These calculated values have been blurred a little, so none is exact

According to approximate HSE06, C on O's site next to interstitial H in monoclinic HfO2 (space group P21/c) (remark: C_O–H_i(+5) may not be converged) has a binding energy associated with C_O(+4) + H_i(+1) → C_O–H_i(+5) of -0.43 eV.
At the approximate HSE06 level, Sn on Si's site next to interstitial Si in diamond cubic Si (space group Fd-3m) shows a E_B (neutral) of -0.39 eV.
At the approximate HSE06 level, a nearest-neighbor pair of hafnium at a silicon site and hafnium in place of one silicon atom in α-quartz SiO2 shows a binding energy (positive if they attract) (Hf_Si(-1) + Hf_Si(0) → Hf_Si–Hf_Si(-1)) of 0.32 eV.
At the approximate HSE06 level, the 1NN complex of La on the Hf sublattice with F on the O sublattice in HfZrO4 (space group Pc) (an ordered alloy) (remark: the host may rearrange around F_O–La_Hf(+2); the host may rearrange around La_Hf(+1)) shows a complex binding energy, F_O(+1) + La_Hf(+1) → F_O–La_Hf(+2) of 0.26 eV.
At the approximate HSE06 level, a complex of sodium at a calcium site and an extra, interstitial fluorine atom in fluorite CaF2 shows a neutral complex dissociation energy of 0.32 eV.
According to approximate HSE06, the Zr vacancy beside a F_O substitution in zircon, ZrSiO4 (remark: v_Zr(-4) may not be converged) has a binding energy (positive if they attract) (F_O(+1) + v_Zr(-4) → F_O–v_Zr(-3)) of 2.67 eV.
At the approximate HSE06 level, the 1NN complex of the O-on-C substitution with the Mg-on-Si substitution in 4H-SiC (space group P63mc) shows a stabilization energy of the pair in Mg_Si(-2) + O_C(+1) → Mg_Si–O_C(-1) of 2.56 eV.
At the approximate HSE06 level, C substituting for As adjacent to Se substituting for As in zinc-blende GaAs shows a binding energy evaluated at mid-gap of 0.47 eV.